Machine-learning estimates, not calculations

ML-predicted hybrid DFT (HSE06) gives Li_{Al}–Ti_{Al} in alpha-Al2O3 a binding energy (positive if they attract) (between neutral defects) of 3.75 eV.
estimated hybrid DFT (HSE06) gives Ti_{W}–Fe_{i} in 2H-WSe2 a binding energy (positive if they attract) (between neutral defects) of 2.69 eV.
surrogate hybrid DFT (HSE06) predicts that migration of the Si interstitial in ordered ferroelectric Hf0.5Zr0.5O2 (q=-2) has a migration barrier of 1.03 eV.
surrogate hybrid DFT (HSE06) gives Cu_{Ge}–Ti_{Ge} in hexagonal GeO2 (remark: shallow levels aren't counted) a transition level below conduction band (-2/-3) of 1.37 eV.
ML-predicted hybrid DFT (HSE06) gives Al_{Ti}–Ge_{Ti} in rutile (TiO2) a binding energy (positive if they attract) (Al_Ti(+1) + Ge_Ti(0) → Al_Ti–Ge_Ti(+1)) of 0.07 eV.
ML-estimated hybrid DFT (HSE06) gives N_{Si}–P_{C} in 4H-SiC (P63mc) a binding energy (positive if they attract) (N_Si(-1) + P_C(+1) → N_Si–P_C(0)) of 2.16 eV.
ML-predicted hybrid DFT (HSE06) gives Sc_{Zn}–O_{i} in ZnGaInO4 (P2/m) (ordered alloy) a binding energy (positive if they attract) (Sc_Zn(+1) + O_i(-2) → Sc_Zn–O_i(-1)) of 1.52 eV.
ML-hybrid DFT (HSE06) gives Na on Ga's site next to interstitial Cl in wurtzite GaN (P63mc) a binding energy (positive if they attract) (between neutral defects) of 3.36 eV.
surrogate hybrid DFT (HSE06) gives Si_{Ga}–N_{i} in CuAu-I ordered In0.5Ga0.5As (P-4m2) (ordered alloy) a binding energy (positive if they attract) (Fermi level at mid-gap) of 0.74 eV.
ML-hybrid DFT (HSE06) predicts that La_{Ga}–Cu_{i} in β-Ga2O3 (C2/m) has a binding energy (positive if they attract) (La_Ga(0) + Cu_i(+1) → La_Ga–Cu_i(+1)) of 0.2 eV.
ML-estimated hybrid DFT (HSE06) gives Cu on Ga's site next to a vacancy of P in zinc-blende GaP (F-43m) a binding energy (positive if they attract) (between neutral defects) of 2.52 eV.
ML-estimated hybrid DFT (HSE06) gives As on S's site next to C on Mo's site in 2H-MoS2 (P63/mmc) a binding energy (positive if they attract) (As_S(-1) + C_Mo(0) → As_S–C_Mo(-1)) of 1.02 eV.
ML-estimated hybrid DFT (HSE06) predicts that Br_{Sb}–C_{Sb} in GaSb has a binding energy (positive if they attract) (Br_Sb(+2) + C_Sb(-1) → Br_Sb–C_Sb(+1)) of 0.42 eV.
surrogate hybrid DFT (HSE06) gives H_{i}–K_{i} in beta-Si3N4 (remark: shallow levels aren't counted) a transition level above valence band (+2/0) of 2.47 eV.
ML-hybrid DFT (HSE06) gives In_{Zn}–Be_{i} in ZnSe a binding energy (positive if they attract) (between neutral defects) of 0.24 eV.
ML-estimated hybrid DFT (HSE06) gives Al_{Hf}–Lu_{Hf} in ferroelectric orthorhombic HfO2 a binding energy (positive if they attract) (Fermi level at the host's own trapped hole's level) of 1.24 eV.
ML-predicted DFT (r2SCAN) predicts that Ni migration by the vacancy mechanism in Al (Fm-3m) (fcc, on Al's site, paired with a vacancy of Al) has a migration barrier of 0.93 eV.
ML-hybrid DFT (HSE06) predicts that Cl_{O}–Sb_{La} in hexagonal La2O3 (P-3m1) (remark: shallow levels aren't counted) has a transition level above valence band (+3/+1) of 2.83 eV.
ML-predicted DFT (r2SCAN) predicts that migration of the Co interstitial in cuprite Cu2O (q=+3) has a migration barrier of 0.9 eV.
estimated hybrid DFT (HSE06) gives F_{S}–H_{i} in sphalerite (ZnS) a binding energy (positive if they attract) (F_S(+1) + H_i(-1) → F_S–H_i(0)) of 1.81 eV.
surrogate hybrid DFT (HSE06) predicts that Ag on Si's site next to interstitial Na in alpha-quartz SiO2 (P3221) (remark: shallow levels aren't counted) has a transition level above valence band (-1/-2) of 3.94 eV.
ML-estimated hybrid DFT (HSE06) predicts that As_{O}–Cu_{Zn} in ZnO (remark: shallow levels aren't counted) has a transition level below conduction band (0/-1) of 0.72 eV.
ML-estimated hybrid DFT (HSE06) predicts that N on O's site next to interstitial F in cubic Y2O3 (Ia-3) has a binding energy (positive if they attract) (N_O(+2) + F_i(0) → N_O–F_i(+2)) of 2.26 eV.
ML-predicted hybrid DFT (HSE06) predicts that B_{Sc}–V_{Sc} in cubic Sc2O3 (Ia-3) (remark: shallow levels aren't counted) has a transition level above valence band (+1/0) of 1.08 eV.
ML-predicted DFT (r2SCAN) gives In migration by the interstitial mechanism in SnO (P4/nmm) (tetragonal, charge +1) a migration barrier of 0.68 eV.
ML-hybrid DFT (HSE06) predicts that Br_{Te}–V_{Te} in CdTe (remark: shallow levels aren't counted) has a transition level below conduction band (+3/+1) of 0.7 eV.
ML-DFT (r2SCAN) gives migration of the Ge_{Ni}–V_{Ni} pair in fluorite-type NiSi2 a migration barrier of 3.2 eV.
ML-predicted hybrid DFT (HSE06) predicts that P_{W}–Ni_{i} in 2H-WS2 (P63/mmc) has a binding energy (positive if they attract) (Fermi level at the valence band's top) of 0.66 eV.
surrogate DFT (r2SCAN) predicts that migration of the Ni interstitial in zinc blende BAs (q=+2) has a migration barrier of 1.87 eV.
estimated DFT (r2SCAN) gives migration of the Al_{N}–V_{N} pair in WC-type TaN a migration barrier of 5.18 eV.
ML-predicted DFT (r2SCAN) gives migration of the W interstitial in InP (q=+2) a migration barrier of 1.36 eV.
surrogate hybrid DFT (HSE06) gives Be_{C}–Cu_{i} in diamond (C) (remark: shallow levels aren't counted) a transition level above valence band (0/-1) of 1.53 eV.